Approximate values from a learned model for known or invented materials (not simulated directly)

With ML-HSE06 hybrid DFT, we obtain for the (01-12) surface of Al2AsN (R3m) (from the bulk band edges) an ionization energy of 5.41 eV.